Output of a DFT surrogate (not first-principles results):

When Gd2HgO4 (C2/m, #12) is calculated with ML-r2SCAN, the shear modulus is 45.3 GPa.